Machine-learning estimates for real and hypothetical materials (not simulated directly):

compound  method  remark  result
AlxGa1−xSb (x = 0.25)–AlSb heterointerface, pseudomorphic on GaAs0.3125Sb0.6875(001)  ML-HSE06 + spin-orbit coupling  this method failed a lab check  conduction-band edge of AlSb above that of Al0.25Ga0.75Sb -0.1 eV
GaAs1−xSbx (x = 0.1875)–In0.3125Ga0.6875As0.8125P0.1875 heterointerface, pseudomorphic on GaAs(110)  ML-HSE06 + spin-orbit coupling  this method failed a lab check  conduction-band edge of In0.3125Ga0.6875As0.8125P0.1875 above that of GaAs0.8125Sb0.1875 -0.2 eV